Approximate values from a learned model for known or invented materials (not calculations).

According to ML-r²SCAN, LiZrRhPb (F-43m) has a hole mass of 0.69 m_e. According to ML-r²SCAN, KNa3Tl2Po2O7 (P-1) has a hole mass of 2.98 m_e. According to ML-r2SCAN+U+rVV10, GaBiCl6 (R-3, #148) has a hole mass of 3.22 m_e. According to ML-r²SCAN, PdSrIO6 (C2, #5) has a hole mass of 14.9 m_e.